Estimates, from a fitted model

Columns: ML-estimated Debye temperature [kelvin]; ML-estimated enthalpy of formation from the elements [eV atom⁻¹]; ML-estimated volume per atom V₀ [Å³ per atom]
P63/m As7Ni12Te2 301 -0.33 14.13
HfPt2Sn 191 -0.96 17.68
AlC2Cr2V 636 -0.31 10.72
NaSc0.83Sb1.17O4 444 -2.37 12.86
GeLa3 186 -0.56 30.9
Fm-3m Er0.048Tm0.912Te 181 -1.57 28.2
La0.9Zr0.1Sb12Os4 270 -0.25 23.6
Li0.99Ag0.01FeAs 309 -0.48 15.07
Al2As6Ca9P6Zn6 355 -1.01 21.9
Na3Pt9Si5 268 -0.65 16.22
P4/nmm BLaNiS 372 -1.17 16.23
Cr2GaNaO8 381 -1.84 13.40
AgRbSnTe3 131 -0.49 34.8
CoHf2 210 -0.35 18.01
Ba8In16Sn30 168 -0.31 30.5
CeSn3V 225 -0.49 23.8
LuNb6Sn6 348 -0.36 20.8
Ag6Se7Sn2 154 -0.27 25.5
Immm SmFe6.46Ga5.54 374 -0.29 14.54
Y2W2O7 451 -2.92 12.30
AgAlGeTe4 185 -0.29 30.0
Lu3Si2 295 -0.86 22.0
Ga2SSb 247 -0.53 24.4
In3Ni2Sn18V18Zr3 359 -0.25 17.97
Cu7Rb3S6Sr 244 -0.89 20.9
Se3Tb 206 -1.33 24.0
As3BaNi5 311 -0.55 15.64
Ni3ScZn9 357 -0.30 14.06
CuLaSn2 252 -0.61 24.1
FeSbTi 347 -0.45 17.56
Im-3m ScNbTa 206 -0.03 20.0
CeNiSi3 408 -0.71 16.92